Approximate values: calculated results with some random noise added.

For Bᵢ diffusion in β-N₄Si₃ (q = +1), the migration barrier ΔE_m in all three dimensions (upper limit) at the approximate DFT (r2SCAN) level of theory is about 2.30 eV.
What does approximate DFT (r2SCAN) give for the interface segregation energy with respect to a bulk-like site in In₀.₅Ga₀.₅P of Se substituting for P at the In₀.₅Al₀.₅P/In₀.₅Ga₀.₅P(001) heterointerface (1.55×10¹⁴ cm⁻²)? about 0.04 eV.
With approximate hybrid DFT (HSE06), the pairing energy ((Oᵢ-Oᵢ) (q = 0) formed from Oᵢ (q = 0) + Oᵢ (q = 0), positive if bound) for a native O interstitial paired with a native O interstitial in ferroelectric orthorhombic HfO₂ is about 0.4 eV.
With approximate DFT (r2SCAN), the interface segregation energy with respect to a bulk-like site in Si₀.₅Ge₀.₅ for substitutional Te on Ge or Si sites at the Si₀.₅Ge₀.₅/Si(111) interface (0.65×10¹⁴ cm⁻²) (remark: the alloy is an ordered stand-in) is -0.02 eV.
The approximate DFT (r2SCAN) result for the lowest total energy found for defects 3.64 Å apart minus that of the nearest pair in the -2 charge state of O on N's site next to a vacancy of Al in wurtzite AlN (P63mc) is 1.6 eV.
The energy at the Ga site in bulk GaAs relative to the main interface site that approximate DFT (r2SCAN) assigns to Fe incorporated on Al or Ga sites at the AlAs/GaAs(001) heterojunction interface (1.56×10¹⁴ cm⁻²) is -0.05 eV.
Here the segregation energy at the most favorable site for Zr in the Ir matrix (T = 750 K) is given by approximate DFT (r2SCAN) as -1.51 eV.
For P substituting for As at the In₀.₂₅Ga₀.₇₅As/GaAs(001) heterointerface (1.56×10¹⁴ cm⁻²), the approximate hybrid DFT (HSE06) interface segregation energy with respect to a bulk-like site in GaAs is about 0.01 eV.
Approximate r2SCAN+rVV10 with HSE06 band edges | monolayer BiOCl stacked on monolayer HfNBr (remark: this method failed a lab check: barrier for holes) | valence band offset (HfNBr relative to BiOCl) | 1.6 eV
Using approximate DFT (r2SCAN), we find that the energy barrier for migration along [0 0 1] for vacancy-assisted diffusion of substitutional As on N sites in β-N₄Si₃ (q = +1) is 5.01 eV.
If you need the work of interfacial separation for the InN(112̄0)/RbN₃(112) interface, approximate r2SCAN+rVV10 gives 0.86 J/m2.
The entry for Zr migration by the interstitial mechanism in LaAlO3 (R-3c, rhombohedral, charge +4) (remark: In r2SCAN a form with the displaced host atom further from the guest, or the host further rearranged, lies up to 0.5 eV below the lowest compact form) records the approximate DFT (r2SCAN) migration energy (E_m) for three-dimensional transport as about 3.4 eV.
Approximate hybrid DFT (HSE06) predicts the (2+/+) double donor level above the valence band for a substitutional As impurity at the Si site paired with a substitutional F impurity at the C site in 4H-CSi (P6₃mc, #186) to be about 2.10 eV.
Here the conduction band offset (Si relative to ScPO₄) for Fd-3m Si(111) on I41/amd ScPO4(100) is given by approximate r2SCAN+rVV10 with HSE06 band edges as -0.56 eV.
